About these data: all values are estimated by a machine-learned model of the named method and are neither calculated nor measured. Some random noise has been added.

Method: ML-predicted HSE06 hybrid DFT; property: complex binding energy for neutral pair from neutral constituents (> 0 is attractive); structure: the Mn-B pair (Mn_i–B_Ge) in diamond-cubic Ge (Fd-3m); value: 1.8 eV.
ML-predicted r2SCAN meta-GGA | the H_i defect at the interface that Ge(001) forms with a-La2O3 (remark: an idealized interface; a learned potential made the glass) | interface segregation energy (referenced to the dopant inside the semiconductor, negative if the best interface site attracts it) | -1.44 eV
The segregation energy for Ti at an interstitial site at the Pd5B2 (relaxed from COD 1525620)/Si(111) interface (remark: an idealized interface), according to ML-predicted r2SCAN meta-GGA, is -2.3 eV.
In this work, the impurity-modified work of separation for the Co(0001)/HfO2(111) (baddeleyite structure) boundary decorated with 4.1 atoms of Ti per square nanometre (remark: this method failed a lab check: a work of adhesion's change between two substrates) at the ML-predicted r2SCAN+rVV10 level is 1.0 J/m2.
The short answer is that the ML-predicted HSE06 hybrid DFT binding energy (neutral defects, positive = bound) for a cobalt interstitial adjacent to substitutional nickel on the germanium site in zinc blende SiGe (F-43m, cubic, atomically ordered alloy) is 1.8 eV.
If you need the pair binding energy (energy released on pairing) for neutral pair from neutral constituents for an interstitial Ta atom neighboring an interstitial N atom in tetragonal tin(II) oxide, ML-predicted HSE06 hybrid DFT gives 2.21 eV.
